ML estimates for materials that may not exist (not first-principles results).

tetragonal Co4NPSb2 (I4/mmm) / ML-DFT-r2SCAN / Drude plasma frequency: 3.30 eV
orthorhombic BiHfRh (Pnma) / ML-r2SCAN, from the Fermi surface / mean plasma energy ħω_p: 1.74 eV
monoclinic Ca2CuRh (P21/m) / ML-DFT-r2SCAN / E_form: -0.27 eV atom⁻¹
cubic BaCaN (F-43m), neutral barium vacancy, Ba-rich limit / ML-DFT-r2SCAN / formation energy E_f: 0.94 eV